Machine-learned estimates follow: all values approximate what the named method would give, and none is a calculation or measurement. Some random noise has been added.

Here the work of separation after relaxation for CuAu (101)/Li$_{3}$PO$_{4}$ (110) with 1.0e15 O atoms per square centimetre between film and substrate (remark: this method failed a lab check: a work of adhesion's change between two substrates) is given by estimated r2SCAN+rVV10 as 0.5 J/m2.
This section concerns Sn (100) on B-terminated ZrB$_{2}$ (0001) with Mg impurities at 5.3e14 cm⁻² trapped beneath the film (remark: this method has passed no lab check, and failed one on pairs that react), whose relaxed work of separation (impurity left on the energetically preferred surface) in estimated r2SCAN+rVV10 is 1.6 J/m2.
The entry for CuAu (101) in contact with Li$_{3}$PO$_{4}$ (110) across an interface containing Al at a coverage of 0.67 ML (remark: not checked against measurements) records the estimated DFT (r2SCAN) separation energy per unit area (after relaxation, impurity kept on the side that minimizes the energy) as 0.38 J/m2.
We consider Ni (001) deposited over a sheet density of 6.5e14 N atoms per cm² on rutile-structured TiO$_{2}$ (110) (remark: this method failed a lab check: a work of adhesion's change between two substrates), for which the estimated r2SCAN+rVV10 impurity-modified work of separation is 0.2 J/m2.
With estimated DFT (r2SCAN), the relaxed interfacial work of separation for the Ag (111)-on-OsO$_{2}$ (101) interface carrying 1.2e15 atoms/cm² of Al (remark: not checked against measurements) is 2.0 J/m2.
The estimated DFT (r2SCAN) data give the work of separation for CoAl (110) on B-terminated ScB$_{2}$ (0001) with 12.9 atoms/nm² of B where the two meet (remark: not checked against measurements) as 2.9 J/m2.
Q: What is the estimated DFT (r2SCAN) work of separation (relaxed, with the impurity staying on whichever surface gives the lower energy) for the Rh (111)/MgO (110) interface after the addition of B at 0.15 monolayer coverage (remark: not checked against measurements)? A: about 2.3 J/m2.
Estimated r2SCAN+rVV10 | In (101) deposited over 9.6e14 atoms/cm² of H on ScB$_{2}$ (10$\bar{1}$1) (remark: this method has passed no lab check, and failed one on pairs that react) | work of separation (relaxed separated slabs minus the joined interface, per unit area, with the impurity on its preferred side) | about 0.46 J/m2
For a film of Ag (001) on polar orthorhombic hafnia-structured HfO$_{2}$ (210) with S at an areal density of 6.1 nm^-2 at the interface (remark: not checked against measurements), we find the estimated DFT (r2SCAN) relaxed work of separation (impurity left on the energetically preferred surface) to be about 0.71 J/m2.
For the Ag (111)/VSi$_{2}$ (11$\bar{2}$1) stack with 9.5 Mg atoms per square nanometre between the layers (remark: this method has passed no lab check, and failed one on pairs that react), we find the estimated r2SCAN+rVV10 relaxed separation work to be 2.0 J/m2.
Question: For Rh (001) on rutile-structured TiO$_{2}$ (110) with 8.5e14 C atoms per square centimetre trapped beneath the film (remark: not checked against measurements), what is the work of separation (relaxed separated slabs minus the joined interface, per unit area, with the impurity on its preferred side) in estimated DFT (r2SCAN)? Answer: 0.83 J/m2.
In estimated r2SCAN+rVV10, the relaxed separation work associated with the Rh (111)/Ti-terminated Ti$_{3}$SiC$_{2}$ (0001) interface after the addition of F at an areal density of 10.6 nm^-2 (remark: this method has passed no lab check, and failed one on pairs that react) is about 0.4 J/m2.
Evaluating the relaxed film-substrate work of separation for the Au (111)/LaGaO$_{3}$ (010) boundary decorated with 1.2e15 atoms/cm² of S (remark: not checked against measurements) with estimated DFT (r2SCAN) gives 0.2 J/m2.
The estimated DFT (r2SCAN) number for the work of separation of MoSi$_{2}$ (101) covered first with B at 12.4 atoms per nm² and then with Al (111) (remark: not checked against measurements) is 1.6 J/m2.
Q: What is the estimated r2SCAN+rVV10 impurity-modified work of separation for the Cr (110)/Ta$_{2}$C (01$\bar{1}$2) stack with 5.9e14 atoms/cm² of B between the layers (remark: this method has passed no lab check, and failed one on pairs that react)? A: 5.0 J/m2.
Turning to Nb (110) deposited over 0.55 ML of B on TiN (110) (remark: not checked against measurements), the estimated DFT (r2SCAN) relaxed work of adhesion amounts to about 4.0 J/m2.
